Approximate values from a learned model.

We ran ML-HSE06 + SOC on Al0.3125Ga0.6875Sb/In0.5Ga0.5As0.8125P0.0625Sb0.125 on In0.75Al0.25As(001) (remark: this method failed a lab check) and found that its hole barrier from the first layer into the second is 0.44 eV.
When SrAl2SiAg2As4 (I-42d) is calculated with ML-r²SCAN and r²SCAN+rVV10, the electronic permittivity is 12.1.
We ran ML-r2SCAN meta-GGA on the Li impurity in Ta at T = 600 K and found that its free energy of segregation to grain boundaries is -0.89 eV.
We ran ML-r²SCAN+rVV10 with HSE06 band edges on MoSi2(001)/CaS(100) (remark: this method failed a lab check) and found that its electron barrier is 1.26 eV.
When the Ca2Sn(100)/AlPO4(0001) interface is calculated with ML-r²SCAN+rVV10 with HSE06 band edges, the valence offset (film less substrate) is 5.92 eV.
We ran ML-r2SCAN meta-GGA on Sr3Ba2Au (Immm, No. 71) and found that its plasma frequency is 1.99 eV.
When Ti4P3 on Cd2SeTe(110) is calculated with ML-r2SCAN meta-GGA, the interface energy is 0.79 J/m².
We ran ML-r2SCAN meta-GGA on the Ca impurity in Mo at T = 600 K and found that its free energy of segregation to grain boundaries is -1.48 eV.